ML-r²SCAN predicts that a neutral $\mathrm{V_{Pb}}$ center in Li$_7$Pb$_2$ (P-3m1) (Pb-rich conditions) has a formation energy of 1.73 eV.
ML-r2SCAN+rVV10 gives a neutral Ag vacancy in NaTl5Ag4S10 (I-4) (Ag-rich) a formation energy of 1.13 eV.
ML-r²SCAN predicts that a neutral $\mathrm{V_{Y}}$ center in Ca$_2$Y$_2$NiSbPd$_2$ (P2$_1$/m) (Y-rich conditions) has a formation energy of 2.81 eV.
ML-r²SCAN predicts that a neutral $\mathrm{V_{In}}$ center in Y$_2$Rh$_2$In (Immm) (In-rich conditions) has a formation energy of 2.29 eV.
ML-r²SCAN predicts that a neutral $\mathrm{V_{P}}$ center in LiInSnP$_2$S (Pca2$_1$) (P-rich conditions) has a formation energy of 2.05 eV.
ML-r²SCAN predicts that a neutral $\mathrm{v_{O}}$ center in AgVO$_3$ (P-1) (O-rich conditions) has a formation energy of 3.12 eV.
ML-r²SCAN predicts that a neutral O vacancy in SrCuSb2O5 (P-3) (O-rich) has a formation energy of 2.87 eV.
ML-r²SCAN predicts that a neutral Ga vacancy in Al4CdGa4Hg3Te16 (I-4) (Ga-rich) has a formation energy of 2.67 eV.
ML-r²SCAN predicts that a neutral $\mathrm{V_{Se}}$ center in KAsSe$_2$ (Cc) (Se-rich conditions) has a formation energy of 1.09 eV.
ML-r²SCAN predicts that a neutral $\mathrm{V_{Ti}}$ center in Ti$_5$Dy$_4$N (Immm) (Ti-rich conditions) has a formation energy of 1.76 eV.
ML-r2SCAN+rVV10 gives a neutral $\mathrm{V_{S}}$ center in In$_2$Ag$_{15}$TeS$_{11}$ (C2/m) (S-rich conditions) a formation energy of 0.85 eV.
ML-r²SCAN predicts that a neutral $\mathrm{V_{S}}$ center in Th$_4$CHS (Imma) (S-rich conditions) has a formation energy of 4.60 eV.
ML-r²SCAN predicts that a neutral F vacancy in ScF3 (R-3c) (F-rich) has a formation energy of 6.89 eV.
ML-r²SCAN gives a neutral $\mathrm{V_{Y}}$ center in YCdInS$_4$ (Imma) (Y-rich conditions) a formation energy of 9.33 eV.
ML-r²SCAN predicts that a neutral O vacancy in Ta2OC (Cmcm) (O-rich) has a formation energy of 4.53 eV.
ML-r²SCAN gives a neutral C vacancy in LaC2 (I4/mmm) (C-rich) a formation energy of 1.18 eV.
ML-r²SCAN predicts that a neutral $\mathrm{V_{Al}}$ center in Ru$_2$Al$_3$ (P-3m1) (Al-rich conditions) has a formation energy of 3.14 eV.
ML-r²SCAN predicts that a neutral $\mathrm{V_{O}}$ center in Ti$_3$O$_3$N$_2$ (Cmcm) (O-rich conditions) has a formation energy of 5.04 eV.
ML-r2SCAN+rVV10 predicts that a neutral $\mathrm{V_{Ga}}$ center in Ga$_2$SiTe (I-42d) (Ga-rich conditions) has a formation energy of 2.23 eV.
ML-r²SCAN predicts that a neutral $\mathrm{V_{As}}$ center in ZrFe$_4$As$_{12}$ (Im-3) (As-rich conditions) has a formation energy of 2.08 eV.
ML-r²SCAN predicts that a neutral $\mathrm{V_{In}}$ center in Ca$_{10}$Zr$_6$Ta$_3$In$_7$O$_{36}$ (C2/c) (In-rich conditions) has a formation energy of -0.09 eV.
ML-HSE06 gives a neutral $\mathrm{V_{O}}$ center in Y$_2$Si$_3$O$_3$N$_4$ (P2$_1$) (O-rich conditions) a formation energy of 5.56 eV.
ML-r²SCAN gives a neutral $\mathrm{V_{N}}$ center in Mo$_5$N$_4$ (Cm) (N-rich conditions) a formation energy of 1.58 eV.
ML-r²SCAN predicts that a neutral $\mathrm{V_{Ag}}$ center in AgRuF$_6$ (R-3) (Ag-rich conditions) has a formation energy of 1.91 eV.